crystal; space group; method; low-frequency dielectric constant
ordered AlSb₀.₂₅As₀.₇₅; P4̄3m, no. 215; ML-r2SCAN and r2SCAN+rVV10; 10.9
As2Te2Se; R-3m; ML-r2SCAN meta-GGA; 204
KOCN (potassium cyanate); Pbcm, no. 57; ML-r2SCAN meta-GGA; 5.25
Fe2C2Cl3H3F5; C2/c; ML-r2SCAN+U and HSE06; 5.21
RbClO2; P3121; ML-r2SCAN meta-GGA; 5.44
RbBeF₃; Pnma, no. 62; ML-r2SCAN meta-GGA; 4.84
BaLiTiAgS₄; P1̄, no. 2; ML-r2SCANh; 11.2
Sr₃AlCNCl₂; Pnma, no. 62; ML-r2SCAN meta-GGA; 12.7
Y₅Si₃N₉; C2, no. 5; ML-r2SCAN meta-GGA; 24.2
ZnCrB₃O₇; Cmme, no. 67; ML-r2SCAN+U and HSE06; 9.4
LaZn₂NbN₄; I4̄2m, no. 121; ML-r2SCAN meta-GGA; 19.5
LaTlOTe; P4/nmm, no. 129; ML-r2SCAN meta-GGA; 31.0